Compound  Space group  System  Method  Remark  Result
Ca2Mg2V2Cu2HgSe9  C2  Va_{Se}^{×} center, Se-rich  ML-r2SCAN  -  E_form 2.00 eV
Ru7Fe9Sb8  F-43m  -  ML-r2SCAN  -  predicted bandgap energy 0.00 eV
K2LiIrH6  R-3m  -  ML-HSE06  -  predicted bandgap energy 4.62 eV
AgB5Se8  R-3m  -  ML-r2SCAN+rVV10  without LO-TO splitting  highest-frequency Γ mode without LO–TO splitting 796 1/cm
a-Si0.4Al0.36Zr0.14La0.1O0.88N0.59  -  -  ML-r2SCAN+rVV10  a learned potential made the glass  Young's modulus of elasticity 142 GPa
Na2HfS3  C2/m  -  ML-r2SCAN and r2SCAN+rVV10  -  high-frequency relative permittivity 5.24
AlN (0001)–ErAs interface  -  -  ML-r2SCAN  -  interfacial energy γ 1.90 J/m2
Fe2NiGa (111) surface  P4/mmm  -  ML-r2SCAN  -  r²SCAN ΔE_ads(N) -0.42 eV
bcc chromium  -  Ga at infinite dilution  ML-r2SCAN  -  dissolution energy from the elemental solute -0.15 eV
Ga8Co4Pt4Se3O21  C2/m  (Pt_Ga + Ga_Pt) defect complex, charge: 0  ML-r2SCAN+U  -  close anti-site pair energy 1.43 eV
CdTe (110)–VP interface  -  -  ML-r2SCAN  -  interfacial energy γ 1.46 J/m2
W3Os on top of amorphous HfO2  -  -  ML-r2SCAN  a learned potential made the glass  rigid work of separation 3.04 J/m2